{"compound": "a-YO0.91N0.39/InGaAs2 heterojunction", "method": "ML-r2SCAN with hybrid band edges", "remark": "a learned potential made the glass; this method failed a lab check", "CBM of Y1O0.91N0.39 relative to InGaAs2 [eV]": 1.84}
{"compound": "amorphous Ga0.8Be0.2O1.02N0.25 on 4H-SiC", "method": "ML-r2SCAN with hybrid band edges", "remark": "a learned potential made the glass; this method failed a lab check", "CBM of Ga0.8Be0.2O1.02N0.25 relative to 4H-SiC [eV]": -0.85}
{"compound": "a-DyO1.71Ba0.19/monolayer MoS2 heterojunction", "method": "ML-r2SCAN with hybrid band edges", "remark": "a learned potential made the glass; this method failed a lab check; 4f levels left out", "CBM of Dy1O1.71Ba0.19 relative to MoS2 [eV]": 3.38}
{"compound": "a-La0.6Al0.4O1.09N0.27/GaN heterojunction", "method": "ML-r2SCAN with hybrid band edges", "remark": "a learned potential made the glass; this method failed a lab check", "CBM of La0.6Al0.4O1.09N0.27 relative to GaN [eV]": 1.49}